an ML model of a dielectric-dependent hybrid + SOC predicts that the PbZrO3/Bi0.5La0.5YO3 interface on BaHf0.25Sn0.75O3(001) (remark: this method failed a lab check) has a conduction-band edge of La0.5Bi0.5YO3 above that of PbZrO3 of 0.78 eV.
ML-r²SCAN+rVV10 gives the (001) surface of PdSn2 (space group I4_1/acd) an electron work function of 4.42 eV.